Machine-learned estimates follow: all values approximate what the named method would give, and none is a calculation or measurement. Some random noise has been added.

In this work, the relaxed work of separation for the Sn(100)/β-gallia-structured Al2O3(100) boundary decorated with 1.2e15 H atoms per square centimetre (remark: not checked against measurements) at the estimated DFT-r2SCAN level is 0.2 J/m².
If estimated DFT-HSE06 is used for one B atom in an interstitial position attached to a vacancy with three Ga on neighbouring lattice sites in diamond-cubic Ge (Fd-3m), the resulting trap binding energy (last interstitial only, all species neutral, positive if trapped) is 4.7 eV.
Question: For the rhenium-phosphorus pair (ReAl–PAs) in B3 aluminum arsenide, what is the binding energy Eb (neutral defects, isolated defects minus complex) in estimated DFT-HSE06? Answer: 0.44 eV.
In the estimated DFT-HSE06 description of Cu on Si's site next to Ni on Si's site in diamond cubic Si (Fd-3m), the binding energy of the complex (energy released on pairing) for neutral pair from neutral constituents is 0.4 eV.
Here the relaxed separation work (lower of the values for leaving the impurity on the film or on the substrate) for the CuZn(110)/WSi2(001) boundary decorated with 8.1 atoms of N per square nanometre (remark: this method has passed no lab check, and failed one on pairs that react) is given by estimated r2SCAN+rVV10 as 2.0 J/m².
Next is a pair made of a Nb atom occupying a B lattice site and a Ru atom occupying a B lattice site in cubic BAs, where estimated DFT-HSE06 puts the binding energy Eb (neutral defects, energy released on pairing) at 0.56 eV.
System: Sb on Si's site next to interstitial Fe in diamond cubic Si (Fd-3m); functional: estimated DFT-HSE06; binding energy (positive if they attract) (between neutral defects): 0.5 eV.
For a nearest-neighbor Mnᵢ–Ta_{Ge} pair in zinc-blende Si₀.₅Ge₀.₅ (#216, ordered arrangement of the alloy atoms), the binding energy (> 0 is attractive) for neutral defects at the estimated DFT-HSE06 level of theory is 1.2 eV.
Turning to the Sb_Si substitutional defect at the interface of SiGe(100) with an overlayer of CaBi2 (relaxed from COD 7226121) (remark: an idealized interface), the estimated DFT-r2SCAN dopant segregation energy (best interface site relative to the semiconductor interior, negative if the interface is preferred) amounts to -0.9 eV.
Result for interstitial Ta where La5Si3 meets Ge(100) (remark: an idealized interface), estimated DFT-r2SCAN level, best-site segregation energy (interface minus semiconductor interior): about -4.37 eV.
When the Oᵢ–Y_Si pair in zinc-blende SiGe (F-43m, ordered alloy phase) is treated with estimated DFT-HSE06, the pairing energy for neutral pair from neutral constituents (positive = bound) is 0.94 eV.
Note that the estimated r2SCAN+rVV10 relaxed work of separation for the Bi(0001)-on-VC(001) interface carrying 2/3 ML of C (remark: this method has passed no lab check, and failed one on pairs that react) is 0.69 J/m².
Within the estimated r2SCAN+rVV10 approximation, the work of separation (relaxed, with the impurity staying on whichever surface gives the lower energy) for PtCoO2(01-12) covered first with H at 1/4 monolayer coverage and then with Ir(111) (remark: this method has passed no lab check, and failed one on pairs that react) takes the value about 1.8 J/m².
